Estimates, from a fitted model

ML-estimated enthalpy of formation [eV/atom]:
Os2CoO5, -1.1
orthorhombic Co2Se3 [Pbcn], -0.37
Ca4YbNb3O13, -3.3
cubic Sc1.94Y0.06N2.566 [I-43d], -1.8
GaPtFe2, -0.33
Cr4Cs7I19Br2, -1.1
SrCdO2, -2.2
GeI, -0.20